Machine-learning estimates, not calculations

- PdTe (0001)/Mg2Sn (111): ML-estimated r²SCAN+rVV10 (remark: this method failed a lab check: work of separation) work of separation 2.11 J/m²
- KAuO2 (011)/ZrSiO4 (100): ML-estimated r²SCAN+rVV10 work of separation 0.75 J/m²
- Ca3WO6 (10-1)/Mg2GeO4 (110): ML-estimated r²SCAN+rVV10 work of separation 2.95 J/m²
- Cr2AlC (0001)/AlN (11-20): ML-estimated r²SCAN+rVV10 (remark: this method failed a lab check: work of separation) work of separation 2.84 J/m²
- LaH2 (111)/Nb3S4 (10-10): ML-estimated r²SCAN+rVV10 work of separation 1.82 J/m²
- Ru (0001)/YTaO4 (001): ML-estimated r²SCAN+rVV10 (remark: this method failed a lab check: work of separation) work of separation 1.42 J/m²
- Nb (110)/Te2SO7 (110): ML-estimated r²SCAN+rVV10 (remark: this method failed a lab check: work of separation) work of separation 2.84 J/m²
- Bi (01-12)/BaMoO3 (111): ML-estimated r²SCAN+rVV10 work of separation 1.82 J/m²